Estimated by a model fitted to DFT

[surrogate HSE] α-quartz SiO2 in P3221, vacancy on the Si sublattice paired with a F interstitial (V_Si–F_i) (remark: shallow levels aren't counted): (0/-1) level relative to the valence band maximum = 2.59 eV
[surrogate HSE] 4H-SiC, Si-site P paired with Si-site W (P_Si–W_Si) (remark: shallow levels aren't counted): (+3/+2) level relative to the valence band maximum = 0.66 eV